# Neural-network predictions for possibly hypothetical materials (not simulated directly)

compound & space group & system & theory & VBM depth below vacuum [eV] \\
\hline
FeAl3 (001) & P4_2/mnm & from the bulk band edges & ML-DFT-r2SCAN & 4.06 \\
K2Te (111) & Fm-3m & from the bulk band edges & ML-r2SCAN+rVV10 & 3.71 \\
Rb3MnRh2Sn5O16 (001) & P-1 & from the bulk band edges & ML-DFT-HSE06 & 3.17 \\
CaZrSi3O9 (11-20) & P-6c2 & from the bulk band edges & ML-DFT-HSE06 & 9.18 \\
YGeO3 (010) & P2_1/c & from the bulk band edges & ML-DFT-r2SCAN & 6.41 \\
CdLa2TiO6 (100) & P2_1/c & from the bulk band edges & ML-DFT-HSE06 & 6.53 \\
NaKW3O10 (010) & P-1 & from the bulk band edges & ML-DFT-HSE06 & 6.81 \\
Li2ReO3Cl3 & Pnma & (001) surface, from the bulk band edges & ML-r2SCAN+rVV10 & 7.95 \\
K2Se (331) & Fm-3m & from the bulk band edges & ML-r2SCAN+rVV10 & 3.98 \\
Sr3CaSe4 & I4/mmm & (101) surface, from the bulk band edges & ML-r2SCAN+rVV10 & 4.73 \\
BaNiO2 & Cmcm & (010) surface, from the bulk band edges & ML-DFT-r2SCAN & 2.07 \\
LiNiNbO4 & P4322 & (100) surface, from the bulk band edges & ML-DFT-r2SCAN & 6.21 \\
KLi3TiO4 (001) & P-1 & from the bulk band edges & ML-DFT-HSE06 & 6.16 \\
InPO4 & P21/m & (001) surface, from the bulk band edges & ML-r2SCAN+rVV10 & 7.82 \\
Ca10As3P3Br2 (10-11) & P6_3/mcm & from the bulk band edges & ML-DFT-r2SCAN & 3.21 \\
KYHP3O10 (1-10) & P-1 & from the bulk band edges & ML-DFT-HSE06 & 8.54 \\